# Values estimated by a neural network for possibly hypothetical materials (not simulated directly)

the Si-terminated RuSi (111)/Cd (0001) interface was studied in ML-r2SCAN+rVV10 (remark: this method failed a lab check), where its work of separation equals 1.64 J m⁻².
the ε-TaN-structured TaN (10−11)/CuAu (101) interface was studied in ML-r2SCAN+rVV10 (remark: this method failed a lab check), where its work of separation equals 2.52 J m⁻².
Within ML-r2SCAN+rVV10, the WO3 (−101)/Al (111) interface (remark: this method failed a lab check) is found to have a work of separation of 1.14 J m⁻².
the HfC (110)/Ir (001) interface was studied in ML-r2SCAN+rVV10 (remark: this method failed a lab check), where its work of separation equals 5.45 J m⁻².
the La2O3 (0001)/Rh (111) interface was studied in ML-r2SCAN+rVV10 (remark: this method failed a lab check), where its work of separation equals 1.36 J m⁻².
the TiSi-terminated Ti5Si3 (10−11)/Al (111) interface was studied in ML-r2SCAN+rVV10 (remark: this method failed a lab check), where its work of separation equals 2.63 J m⁻².
TiN(001) on Li3PO4(010) (lithiophosphate structure) was studied in ML-r2SCAN+rVV10 (remark: this method failed a lab check), where its work of separation equals 0.65 J m⁻².
Within ML-r2SCAN+rVV10, Zn(0001) on NaF(110) (rock salt structure) (remark: this method failed a lab check) is found to have a work of separation of 0.48 J m⁻².
the YB6 (111)/Ru (0001) interface was studied in ML-r2SCAN+rVV10 (remark: this method failed a lab check), where its work of separation equals 3.36 J m⁻².
Within ML-r2SCAN+rVV10, the V-terminated V3Si (111)/CoAl (110) interface (remark: this method failed a lab check) is found to have a work of separation of 3.84 J m⁻².
Within ML-r2SCAN+rVV10, the Li3PO4 (110)/TiN (001) interface (remark: this method failed a lab check) is found to have a work of separation of 0.66 J m⁻².
the Pd2Si (0001)/K (110) interface was studied in ML-r2SCAN+rVV10 (remark: this method failed a lab check), where its work of separation equals 1.25 J m⁻².
Within ML-r2SCAN+rVV10, Au(001) on Al-ended Ti2AlC(0001) (211 MAX structure) (remark: this method failed a lab check) is found to have a work of separation of 3.21 J m⁻².
Within ML-r2SCAN+rVV10, the polar orthorhombic hafnia-structured HfO2 (210)/CuAu (101) interface (remark: this method failed a lab check) is found to have a work of separation of 1.07 J m⁻².
the V-terminated SrVO3 (001)/K (110) interface was studied in ML-r2SCAN+rVV10 (remark: this method failed a lab check), where its work of separation equals 1.30 J m⁻².
Within ML-r2SCAN+rVV10, the N-terminated Ta2N (11−21)/Ca (001) interface (remark: this method failed a lab check) is found to have a work of separation of 1.80 J m⁻².
Within ML-r2SCAN+rVV10, the IrO2 (110)/Pd (001) interface (remark: this method failed a lab check) is found to have a work of separation of 2.32 J m⁻².
the YTaO4 (−111)/CuAu (101) interface was studied in ML-r2SCAN+rVV10 (remark: this method failed a lab check), where its work of separation equals 0.73 J m⁻².
the NiSi (011)/Ni (111) interface was studied in ML-r2SCAN+rVV10 (remark: this method failed a lab check), where its work of separation equals 3.81 J m⁻².
Pt3Sn(111) on Al2SiO5(101) (andalusite structure) was studied in ML-r2SCAN+rVV10 (remark: this method failed a lab check), where its work of separation equals 0.76 J m⁻².
the MoN-terminated MoN (11−20)/V (110) interface was studied in ML-r2SCAN+rVV10 (remark: this method failed a lab check), where its work of separation equals 5.22 J m⁻².
the Ta-terminated ε-TaN-structured TaN (0001)/Rh (001) interface was studied in ML-r2SCAN+rVV10 (remark: this method failed a lab check), where its work of separation equals 6.59 J m⁻².
Pb(111) on B-ended HfB2(0001) (aluminium diboride structure) was studied in ML-r2SCAN+rVV10 (remark: this method failed a lab check), where its work of separation equals 2.10 J m⁻².
the HfC (110)/TiN (001) interface was studied in ML-r2SCAN+rVV10 (remark: this method failed a lab check), where its work of separation equals 2.92 J m⁻².